Within ML-r2SCAN meta-GGA, crystalline MoBaN2/a-HfO2, with 2 O/nm² at the interface (remark: a learned potential made the glass; this method failed a lab check) is found to have a WF_eff of 3.8 eV.

Within ML-r2SCAN meta-GGA, largely disordered PbTi on amorphous Al2O3 (remark: a learned potential made the glass; this method failed a lab check) is found to have a WF_eff of 3.8 eV.

Within ML-r2SCAN meta-GGA, Pt3Tc/a-Al2O3, with 4.5 O/nm² at the interface (remark: a learned potential made the glass; this method failed a lab check) is found to have a WF_eff of 5.9 eV.

Within ML-r2SCAN meta-GGA, largely disordered AlTl on amorphous Al2O3 (remark: a learned potential made the glass; this method failed a lab check) is found to have a WF_eff of 3.6 eV.

crystalline TaOsC2 on amorphous HfO2 with 7 O/nm² between them was studied in ML-r2SCAN meta-GGA (remark: a learned potential made the glass; this method failed a lab check), where its WF_eff equals 4.4 eV.

Within ML-r2SCAN meta-GGA, Fe3Cd/a-Al2O3 (remark: a learned potential made the glass; this method failed a lab check) is found to have a WF_eff of 4.0 eV.

Within ML-r2SCAN meta-GGA, SrMo/a-Al2O3 (remark: a learned potential made the glass; this method failed a lab check) is found to have a WF_eff of 3.3 eV.

Within ML-r2SCAN meta-GGA, crystalline Ru3Nb/a-ZrO2, with 4.5 O/nm² at the interface (remark: a learned potential made the glass; this method failed a lab check) is found to have a WF_eff of 4.4 eV.

Nb3Fe on amorphous ZrO2 was studied in ML-r2SCAN meta-GGA (remark: a learned potential made the glass; this method failed a lab check), where its WF_eff equals 3.9 eV.

Within ML-r2SCAN meta-GGA, W3Mg/a-ZrO2, with 2 O/nm² at the interface (remark: a learned potential made the glass; this method failed a lab check) is found to have a WF_eff of 3.7 eV.

Within ML-r2SCAN meta-GGA, Rh3Pd/a-HfO2 (remark: a learned potential made the glass; this method failed a lab check) is found to have a WF_eff of 4.7 eV.

Within ML-r2SCAN meta-GGA, largely disordered La/a-Al2O3 (remark: a learned potential made the glass; this method failed a lab check) is found to have a WF_eff of 3.4 eV.

Within ML-r2SCAN meta-GGA, In3Ni/a-Al2O3 (remark: a learned potential made the glass; this method failed a lab check) is found to have a WF_eff of 4.0 eV.

Within ML-r2SCAN meta-GGA, crystalline HfTiN2/a-ZrO2 (remark: a learned potential made the glass; this method failed a lab check) is found to have a WF_eff of 3.5 eV.

Within ML-r2SCAN meta-GGA, crystalline MoGaN2/a-Al2O3, with 2 O/nm² at the interface (remark: a learned potential made the glass; this method failed a lab check) is found to have a WF_eff of 4.4 eV.

Within ML-r2SCAN meta-GGA, crystalline W3TaC4/a-HfO2, with 4.5 O/nm² at the interface (remark: a learned potential made the glass; this method failed a lab check) is found to have a WF_eff of 4.3 eV.

Within ML-r2SCAN meta-GGA, crystalline Hf3IrN4/a-Al2O3 (remark: a learned potential made the glass; this method failed a lab check) is found to have a WF_eff of 4.9 eV.

crystalline MoZrN2 on amorphous ZrO2 with 7 O/nm² between them was studied in ML-r2SCAN meta-GGA (remark: a learned potential made the glass; this method failed a lab check), where its WF_eff equals 4.8 eV.

YTi on amorphous HfSiO4 was studied in ML-r2SCAN meta-GGA (remark: a learned potential made the glass; this method failed a lab check), where its WF_eff equals 3.7 eV.

Within ML-r2SCAN meta-GGA, Hf3Al/a-HfSiO4 (remark: a learned potential made the glass; this method failed a lab check) is found to have a WF_eff of 3.9 eV.

crystalline Pt3W on amorphous HfO2 was studied in ML-r2SCAN meta-GGA (remark: a learned potential made the glass; this method failed a lab check), where its WF_eff equals 4.8 eV.

Within ML-r2SCAN meta-GGA, V3Pd/a-ZrO2 (remark: a learned potential made the glass; this method failed a lab check) is found to have a WF_eff of 4.1 eV.

largely disordered PdY/a-Al2O3, with 4.5 O/nm² at the interface was studied in ML-r2SCAN meta-GGA (remark: a learned potential made the glass; this method failed a lab check), where its WF_eff equals 3.4 eV.

crystalline Ta3NbN4/a-Al2O3 was studied in ML-r2SCAN meta-GGA (remark: a learned potential made the glass; this method failed a lab check), where its WF_eff equals 5.0 eV.